Surrogate-model predictions

| compound | system | theory | remark | result |
|---|---|---|---|---|
| monoclinic HfO₂ | Ni-Sr pair (Ni_Hf–Sr_Hf) | surrogate hybrid DFT (HSE06) | - | binding energy Eb for (Ni_Hf-Sr_Hf)• formed from Ni_Hf• + Sr_Hf× (positive = bound) 1.09 eV |
| 3C-SiC | Al-Cl pair (Al_Si–Cl_Si) | estimated hybrid DFT (HSE06) | shallow levels aren't counted | trap level Et − Ev (+2/+1) 1.12 eV |